Predictions of a model fitted to DFT (not simulated directly)

## HfTe2/single-layer SnS2 junction
ML-r2SCAN+rVV10 with HSE06 band edges results
remark: this method failed a lab check
n-type barrier height: 0.3 eV

## Ca2N/single-layer HfSe2 junction
ML-r2SCAN+rVV10 with HSE06 band edges results
remark: this method failed a lab check
n-type barrier height: 0.1 eV

## Bi(0001)/single-layer GaS junction
ML-r2SCAN+rVV10 with HSE06 band edges results
remark: this method failed a lab check
n-type barrier height: 0.5 eV

## HfSiS/single-layer PdSe2 junction
ML-r2SCAN+rVV10 with HSE06 band edges results
remark: this method failed a lab check
n-type barrier height: 1.0 eV